Task: estimate the ML-r²SCAN result for the (11-1) surface of GeWO4 (space group C2/c).
Answer: VBM depth below vacuum 6.5 eV

Task: estimate the ML-r2SCAN+rVV10 result for Co1 O1 S1 Sr1(10$\bar{1}$0) surface (space group P6$_{3}$mc, no. 186).
Answer: VBM depth below vacuum 4.4 eV

Task: estimate the ML-r2SCAN+U+rVV10 result for Na3 O8 V3(0001) surface (space group P$\bar{3}$m1, no. 164).
Answer: VBM depth below vacuum 4.4 eV

Task: estimate the ML-r²SCAN result for O6 Rb2 Te1 W1(110) surface (space group P2$_{1}$3, no. 198).
Answer: VBM depth below vacuum 6.0 eV

Q: What does ML-r2SCAN+rVV10 give for As2 Bi1 In2 Rb3(041) surface (space group Cmce, no. 64)?
A: The VBM depth below vacuum is 3.0 eV.

Q: What does ML-r2SCAN+rVV10 give for the (10-10) surface of Cs2Rb2TiO4 (space group P-3m1)?
A: The VBM depth below vacuum is 2.8 eV.

Q: What does ML-r²SCAN give for the (100) surface of CaAc2O4 (space group Cmce)?
A: The VBM depth below vacuum is 4.6 eV.

Task: estimate the ML-r²SCAN result for Cr1 K1 O8 S2(11$\bar{2}$) surface (space group C2/m, no. 12).
Answer: VBM depth below vacuum 7.1 eV